Properties predicted by machine learning for materials that may not exist (not calculations)

Cr(BF4)F2 (P21/m)
functional: ML-DFT-HSE06
ε_inf: 2.16

Al1 Ge1 K1 Te4 (I-4)
functional: ML-DFT-HSE06
ε_inf: 6.72

YCr2GaO6 (Pnma)
functional: ML-DFT-HSE06
ε_inf: 4.51

Li16 Mg3 O24 Pb1 S1 Se3 (R3)
functional: ML-DFT-HSE06
ε_inf: 3.17

Mn2 O5 Sr2 (Pbam)
functional: ML-DFT-HSE06
ε_inf: 4.78

CaLaAcS4 (I4mm)
functional: ML-DFT-HSE06
ε_inf: 5.63

Cr2 Se6 Zn1 Zr1 (P2/m)
functional: ML-r2SCAN and r2SCAN+rVV10
ε_inf: 12.0

Ag1 Cs1 N2 O6 (C2/m)
functional: ML-DFT-r2SCAN
high-frequency dielectric constant ε_∞ (r2SCAN): 2.64

Ba3Sr3W2O12 (P43)
functional: ML-DFT-HSE06
ε_inf: 3.80

P1 Sn1 (C2/m)
functional: ML-DFT-r2SCAN
high-frequency dielectric constant ε_∞ (r2SCAN): 12.9

Al1 Br3 (P4/mbm)
functional: ML-DFT-HSE06
ε_inf: 3.14

Bi1 I3 (R-3)
functional: ML-r2SCAN and r2SCAN+rVV10
ε_inf: 6.14

Ba2BiH8 (Imm2)
functional: ML-DFT-HSE06
ε_inf: 4.66

Cd4TeSe3 (I-42m)
functional: ML-DFT-HSE06
ε_inf: 6.37

Cr1 F2 (P63/mmc)
functional: ML-HSE06, on the structure from r2SCAN+D4
electronic contribution to the relative permittivity at the HSE06 level: 2.38

Bi4 Co2 O11 Sr2 (I4/mcm)
functional: ML-r2SCAN+U and HSE06
ε_inf: 5.34